Surrogate-model predictions

surrogate hybrid DFT (HSE06) predicts that a substitutional Ca impurity at the In site next to a substitutional Se impurity at the O site in cubic indium oxide has a binding energy (Ca_In¹⁻ + Se_O⁶⁺ → (Ca_In-Se_O)⁵⁺, > 0 is attractive) of 3.14 eV.
estimated hybrid DFT (HSE06) gives a substitutional Re impurity at the Ti site next to a substitutional Y impurity at the Ti site in anatase titanium dioxide (I4₁/amd) (remark: shallow levels aren't counted) a (1+/0) donor level above the valence band of 3.14 eV.
surrogate hybrid DFT (HSE06) gives As on the Ga site next to a substitutional F impurity at the As site in zinc-blende gallium arsenide (F-43m) a binding energy (EF at the CBM, > 0 is attractive) of 1.95 eV.
ML-predicted hybrid DFT (HSE06) gives a substitutional F impurity at the O site next to a substitutional W impurity at the Zr site in monoclinic zirconia a binding energy (neutral pair from neutral constituents, > 0 is attractive) of 0.59 eV.
surrogate hybrid DFT (HSE06) predicts that C on the Si site next to a substitutional Ti impurity at the Si site in 4H-silicon carbide (P6₃mc) (remark: shallow levels aren't counted) has a (0/1-) acceptor level above the valence band of 2.83 eV.
ML-predicted hybrid DFT (HSE06) predicts that a substitutional F impurity at the O site next to a substitutional F impurity at the O site in zircon-type ZrSiO₄ has a binding energy (neutral pair from neutral constituents, > 0 is attractive) of 1.89 eV.
ML-hybrid DFT (HSE06) gives a K interstitial next to an O self-interstitial in α-quartz silica (P3₂21) a binding energy (Kᵢ¹⁺ + Oᵢ⁰ → (Kᵢ-Oᵢ)¹⁺, > 0 is attractive) of 0.35 eV.
surrogate hybrid DFT (HSE06) gives W on Ca's site next to interstitial C in CaF2 (Fm-3m) a binding energy (neutral pair from neutral constituents, > 0 is attractive) of 3.12 eV.
ML-predicted hybrid DFT (HSE06) predicts that Al on Zr's site next to Ca on Hf's site in HfZrO4 (Pc) (an ordered alloy) (remark: shallow levels aren't counted) has a (0/1-) acceptor level above the valence band of 1.08 eV.
estimated DFT (r2SCAN) predicts that Br migration by the vacancy mechanism in Si (Fd-3m) (diamond-cubic, on Si's site, paired with a vacancy of Si, charge +1) has a migration barrier of 1.98 eV.
ML-hybrid DFT (HSE06) gives a substitutional Zn impurity at the Si site next to an O interstitial in β-silicon nitride a binding energy (Zn_Si¹⁻ + Oᵢ⁰ → (Zn_Si-Oᵢ)¹⁻, > 0 is attractive) of 0.73 eV.
ML-predicted DFT (r2SCAN) gives Cr interstitial migration in cuprite cuprous oxide (Pn-3m) (q = 0) a migration barrier of 0.65 eV.
estimated hybrid DFT (HSE06) gives a substitutional Ag impurity at the Cd site next to a substitutional Re impurity at the Cd site in zinc-blende cadmium telluride (remark: shallow levels aren't counted) a (0/1-) acceptor level above the valence band of 1.5 eV.
surrogate hybrid DFT (HSE06) predicts that the Fe–vacancy pair moving on the Al sublattice in corundum alumina (R-3c) (q = -2) has a migration barrier of 2.43 eV.
ML-hybrid DFT (HSE06) gives a substitutional As impurity at the N site next to a substitutional Zn impurity at the Al site in wurtzite aluminum nitride a binding energy (As_N²⁺ + Zn_Al⁰ → (As_N-Zn_Al)²⁺, > 0 is attractive) of 2.26 eV.
surrogate hybrid DFT (HSE06) gives Hf on Mg's site next to Zr on Mg's site in MgO (Fm-3m) a binding energy (Hf_Mg⁰ + Zr_Mg⁰ + e⁻ → (Hf_Mg-Zr_Mg)¹⁻, > 0 is attractive) of 0.93 eV.
estimated hybrid DFT (HSE06) gives a substitutional Ag impurity at the W site next to a substitutional O impurity at the Se site in 2H-tungsten diselenide (remark: shallow levels aren't counted) a (1-/2-) double acceptor level above the valence band of 0.95 eV.
ML-estimated hybrid DFT (HSE06) predicts that Ta on Mo's site next to Ti on Mo's site in 2H-MoS2 (P63/mmc) has a binding energy (Ta_Mo¹⁻ + Ti_Mo²⁻ → (Ta_Mo-Ti_Mo)³⁻, > 0 is attractive) of -1.01 eV.
ML-DFT (r2SCAN) gives Al interstitial migration in zinc-blende indium phosphide (F-43m) (q = +1) a migration barrier of 1.23 eV.
ML-DFT (r2SCAN) predicts that the N–vacancy pair moving on the O sublattice in α-quartz germanium dioxide (P3₁21) (q = +3) has a migration barrier of 2.52 eV.
ML-predicted hybrid DFT (HSE06) predicts that a substitutional P impurity at the O site next to a Mn interstitial in A-type lanthanum oxide (remark: shallow levels aren't counted) has a (4+/3+) transition level above the valence band of 2.12 eV.
surrogate DFT (r2SCAN) predicts that Ge interstitial migration in zinc-blende ZnS (F-43m) (q = +2) has a migration barrier of 0.84 eV.
estimated DFT (r2SCAN) gives S migration by the vacancy mechanism in Mo (Im-3m) (bcc, on Mo's site, paired with a vacancy of Mo) a migration barrier of 1.46 eV.
ML-predicted hybrid DFT (HSE06) gives a H interstitial next to a Li interstitial in monoclinic hafnium oxide a binding energy (Hᵢ¹⁻ + Liᵢ¹⁺ → (Hᵢ-Liᵢ)⁰, > 0 is attractive) of 0.6 eV.